Estimated by a model fitted to DFT

Compound & Space group & System & Theory & Remark & Result \\
\hline
polar orthorhombic hafnium dioxide & Pca2$_{1}$ & Cr interstitial next to an O self-interstitial & estimated HSE06 & shallow levels aren't counted & (2-/3-) CTL above the VBM 5.19 eV \\
corundum (aluminium oxide) & - & C substituting for Al next to Fe substituting for Al & ML-predicted HSE06 & shallow levels aren't counted & (0/1-) CTL above the VBM 4.96 eV \\
4H-carborundum & - & Pd substituting for C next to vanadium substituting for Si & ML-HSE06 & shallow levels aren't counted & (0/1-) CTL above the VBM 1.92 eV \\